compound	functional	remark	n-type Schottky barrier height [eV]
Mg₂La/Si(100) Schottky contact, with Au segregated at the interface	ML-r²SCAN with HSE06 band edges	this method failed a lab check	0.23